# Machine-learning estimates (not simulated directly)

Q: What does ML-HSE06 hybrid DFT give for PbCa17Ga18Se18S27 (P3m1)?
A: The predicted bandgap energy is 1.5 eV.